Estimated by a model fitted to DFT

estimated r²SCAN+rVV10 run on Fd-3m LaPt₂(110)/Pm-3m KTaO₃(110) junction (remark: this method failed a lab check: work of separation) finished: W_sep = 1.63 J m⁻²